compound	space group	functional	remark	predicted band gap Eg [eV]
K₃TlPr₄Te₈	No. 166	ML-HSE	4f levels left out	1.58
Ba₂La₂O₅	No. 7	ML-HSE	-	4.25
Y3O2	P21/m	ML-HSE	-	0.00
Ca₅Pb₂HgCl₁₆	No. 8	ML-HSEsol	-	3.86
Ge₁₀S₁₇F₆	No. 5	ML-HSE	-	3.42
Ni₃Pb₂Se₂	No. 166	ML-HSE	-	0.00
Ba2Bi2O7	Imma	ML-HSE	-	1.34
Mn5V10Te8Se12	P-1	ML-HSE06+D3	-	0.31
Pt₂ZrSe₄	No. 194	ML-HSE06+D3	-	0.00
BaLiCuGeS₄	No. 5	ML-HSE	-	2.57
LaMnSe3	Pnma	ML-HSE	-	0.00
Y₂ZrSe₅	No. 63	ML-HSE	-	1.89